Si11Sn40Te49 glass; ML-r2SCAN+rVV10 (remark: a learned potential made the glass); density: 5.47 g/cm³
Bi10Ge49S41 glass; ML-r2SCAN+rVV10 (remark: a learned potential made the glass); density: 4.30 g/cm³
As9Sb49Se42 glass; ML-r2SCAN+rVV10 (remark: a learned potential made the glass); density: 5.48 g/cm³
Al0.62Li0.23Sr0.15O1.195 glass; ML-r2SCAN+rVV10 (remark: a learned potential made the glass); density: 3.12 g/cm³
Zn0.33Mg0.28Zr0.23B0.16O1.31 glass; ML-r2SCAN+rVV10 (remark: a learned potential made the glass); density: 4.42 g/cm³
amorphous La48Hf28Y24 oxynitride with 25% N; ML-r2SCAN+rVV10 (remark: a learned potential made the glass); density: 6.80 g/cm³
amorphous Si22Se56Te22; ML-r2SCAN+rVV10 (remark: a learned potential made the glass); density: 4.01 g/cm³
glassy Mo48Si5Ta6Zr41; ML-r2SCAN meta-GGA (remark: a learned potential made the glass); density: 8.40 g/cm³
Zr0.71Ti0.22Ge0.07O2 glass; ML-r2SCAN+rVV10 (remark: a learned potential made the glass); density: 5.13 g/cm³
amorphous Co69Y12Al19; ML-r2SCAN meta-GGA (remark: a learned potential made the glass); density: 6.80 g/cm³
amorphous Al48Ta38Ti14 oxide; ML-r2SCAN+rVV10 (remark: a learned potential made the glass); density: 5.52 g/cm³
Si0.77Al0.17B0.06O1.885 glass; ML-r2SCAN+rVV10 (remark: a learned potential made the glass); density: 2.26 g/cm³